Surrogate-model predictions (not simulated directly).

[ML-r2SCAN+rVV10] ordered Mg0.5Zn0.5S0.5Se0.5 (R3m), absolute temperature 300 K: median speed (heat carriers) = 2.60 km/s
[ML-r2SCAN meta-GGA] Ta3LiO8 (Ibam), absolute temperature 300 K: median speed (heat carriers) = 2.86 km/s
[ML-r2SCAN meta-GGA] ZnCaOSe (Cmc21), absolute temperature 300 K: median speed (heat carriers) = 2.40 km/s
[ML-r2SCAN meta-GGA] SiS2O6 (P21/c), absolute temperature 300 K: median speed (heat carriers) = 3.86 km/s
[ML-r2SCAN meta-GGA] Ba3Si4Bi6 (P21/m), at 300 K: median speed (heat carriers) = 1.28 km/s
[ML-r2SCAN meta-GGA] In7Ga7H20C18N18 (Pmc21), at 300 K: median speed (heat carriers) = 2.27 km/s
[ML-r2SCAN+U] NiTaAsO6 (P-31c), at 300 K: median speed (heat carriers) = 3.02 km/s
[ML-r2SCAN+rVV10] SnAl2ZnP4 (I-42m), absolute temperature 300 K: median speed (heat carriers) = 3.21 km/s
[ML-r2SCAN meta-GGA] TiAlRbO4 (Pna21), absolute temperature 300 K: median speed (heat carriers) = 2.12 km/s
[ML-r2SCAN meta-GGA] BaCe2MgAgO9 (P-3), at 300 K: median speed (heat carriers) = 2.54 km/s
[ML-r2SCAN+U] SrCo2As2O8 (P-1), absolute temperature 300 K: median speed (heat carriers) = 2.38 km/s
[ML-r2SCAN meta-GGA] NiSrSi4O10 (P4/ncc), absolute temperature 300 K: median speed (heat carriers) = 2.16 km/s
[ML-r2SCAN meta-GGA] Li2AgPSe4 (I-42m), absolute temperature 300 K: median speed (heat carriers) = 1.53 km/s
[ML-r2SCAN meta-GGA] RbAuMo2O8 (C2/c), at 300 K: median speed (heat carriers) = 1.56 km/s
[ML-r2SCAN meta-GGA] YbK3AsO10 (P-1), absolute temperature 300 K: median speed (heat carriers) = 2.03 km/s
[ML-r2SCAN meta-GGA] Al4CdAs4S (Imm2), absolute temperature 300 K: median speed (heat carriers) = 2.56 km/s